Values estimated by a neural network for known or invented materials (not first-principles results).

formula; method; remark; formation energy per atom [eV/atom]
glassy As3Sb43Se20S34; ML-r2SCAN+rVV10; a learned potential made the glass; -0.16
glassy 47In2O3·47Al2O3·6Li2O; ML-r2SCAN+rVV10; a learned potential made the glass; -2.47
glassy W47Nb8Si45; ML-r²SCAN; a learned potential made the glass; 0.04
glassy Al0.66Zr0.13Ca0.12Si0.09O0.979N0.381; ML-r2SCAN+rVV10; a learned potential made the glass; -2.70
glassy Co57B38C5; ML-r²SCAN; a learned potential made the glass; 0.01
glassy 35.1Lu2O3·64.9SiO2; ML-r2SCAN+rVV10; a learned potential made the glass; -3.38
glassy Sb44P6Te16Se34; ML-r2SCAN+rVV10; a learned potential made the glass; -0.07
glassy Ge4Te53S43; ML-r2SCAN+rVV10; a learned potential made the glass; 0.10